| compound | space group | case | theory | result |
|---|---|---|---|---|
| At4MoO12 | C2/m | - | ML-r²SCAN | formation energy -0.67 eV/atom |
| RuCa₂C₁₂As | P-3m1, trigonal | - | ML-r²SCAN | resistivity at 300 K 10.0 μΩ cm |
| MnPbO₄F | Cc, monoclinic | - | ML-HSE | predicted band gap 2.24 eV |
| Ta2PbB3 | Cmcm | - | ML-r²SCAN | predicted band gap 0.00 eV |
| V₄Ni₅ | I4/mmm, tetragonal | - | ML-r²SCAN | formation energy -0.14 eV/atom |
| Na₂Te₂ | P6₃/mmc, hexagonal | at T = 300 K | ML-r²SCAN | isotopically pure lattice thermal conductivity 0.77 W/(m K) |
| amorphous Si₀.₅₂Sc₀.₃₉Ta₀.₀₉O₁.₈₅ | - | - | an ML model of a learned potential | density 3.30 g/cm³ |
| CdTc(10-11) | R-3, rhombohedral | - | ML-r²SCAN+rVV10 | surface energy 1.26 J/m2 |